Surrogate-model predictions

We ran estimated r²SCAN+rVV10 on rhombohedral Ga2O3(10-11) grown on rhombohedral Al2O3(01-12) and found that its W_sep is 1.9 J m⁻².
When Fm-3m LiBr(100) on I41/amd NbBO4(110) is calculated with estimated r²SCAN+rVV10, the W_sep is 0.4 J m⁻².
When fcc Pt(110) grown on orthorhombic BaAg2(011) is calculated with estimated r²SCAN+rVV10, the W_sep is 2.7 J m⁻².
When cubic Mo3Si(100) grown on α-Pt2Si(101) is calculated with estimated r²SCAN+rVV10, the W_sep is 3.8 J m⁻².
We ran estimated r²SCAN+rVV10 on hexagonal TaSi2(10-10) grown on rhombohedral Ti5Al2C3(0001) and found that its W_sep is 4.1 J m⁻².
We ran estimated r²SCAN+rVV10 on P6/mmm NdGa2(10-12) on P4/mmm TiAlN2(001) [rock salt (100)] and found that its W_sep is 1.9 J m⁻².
When L12 CuAu3(110) grown on orthorhombic Ca3AsN(100) is calculated with estimated r²SCAN+rVV10 (remark: this method failed a lab check: work of separation), the W_sep is 2.1 J m⁻².
We ran estimated r²SCAN+rVV10 on orthorhombic RuB2(001) grown on tetragonal HfH2(112) and found that its W_sep is 3.3 J m⁻².
When hexagonal Nb2GaC(0001) grown on tetragonal NbTe4(111) is calculated with estimated r²SCAN+rVV10, the W_sep is 3 J m⁻².
When cubic HfO2(110) grown on ferroelectric orthorhombic ZrO2(100) is calculated with estimated r²SCAN+rVV10, the W_sep is 1.7 J m⁻².
When orthorhombic Ta3N5(001) grown on rhombohedral InF3(01-12) is calculated with estimated r²SCAN+rVV10, the W_sep is 1.1 J m⁻².
When Sb(0001) bonded to MoB(112) is calculated with estimated r²SCAN+rVV10 (remark: this method has passed no lab check, and failed one on pairs that react), the W_sep is 1.2 J m⁻².
When Ir(001) bonded to Li3PO4(110) is calculated with estimated r²SCAN+rVV10 (remark: this method failed a lab check: a work of adhesion's change between two substrates), the W_sep is 0.7 J m⁻².
When hexagonal Re(0001) grown on cubic GaAs(110) is calculated with estimated r²SCAN+rVV10 (remark: this method failed a lab check: work of separation), the W_sep is 2.6 J m⁻².
When orthorhombic PtGe(001) grown on rhombohedral PdCoO2(0001) is calculated with estimated r²SCAN+rVV10, the W_sep is 3.8 J m⁻².
When monoclinic TaON(11-1) grown on tetragonal HgCdTe2(001) [zincblende (100)] is calculated with estimated r²SCAN+rVV10, the W_sep is 0.4 J m⁻².